Estimated by a model fitted to DFT

monoclinic zirconia in P21/c, migration of the Fe_Zr–Va_Zr pair, neutral; estimated r²SCAN; migration barrier: 3.35 eV
monoclinic hafnium oxide, B_Hf-Y_Hf complex; ML-HSE (remark: shallow levels aren't counted); (3−/2−) charge transition level above the VBM: 5.57 eV
α-quartz SiO2 in P3221, B on Si's site next to interstitial Cu; ML-estimated HSE; E_bind (positive = bound) for neutral defects: 6.24 eV
rutile germanium dioxide in P42/mnm, H hopping between interstitial positions, -1 charge state; ML-predicted r²SCAN; migration barrier: 0.8 eV